Approximate values from a learned model for possibly hypothetical materials (not simulated directly).

At the ML-r2SCAN+rVV10 level, non-crystalline Sn16.7Ga10.4Zn5.9Hf4.1O63 (remark: a learned potential made the glass) shows a formation energy of -2.03 eV/atom.

At the ML-r2SCAN+rVV10 level, non-crystalline germanium-antimony-tellurium-selenium (51 at.% Ge, 5 at.% Sb, 29 at.% Te and 15 at.% Se) (remark: a learned potential made the glass) shows a formation energy of 0.03 eV/atom.